A fitted model's guesses.

[ML-r2SCAN] monoclinic La₃CaO₅ (space group P2₁/c, monoclinic): predicted band gap = 0.3 eV
[an ML model of a learned potential] amorphous 64SiO₂-36TiO₂ (mol%): density (d) = 2.6 g/cc
[ML-HSE06] orthorhombic La₃AlO₆ (space group Cmc2₁, orthorhombic), Fe(Al) (remark: further charges may be stable): (0/1-) thermodynamic transition level above the valence band edge = 3.7 eV
[ML-r2SCAN] amorphous Mo50Ti42H8 at 2.418 g/cm³ (remark: a learned potential made the glass): ε(0) = 17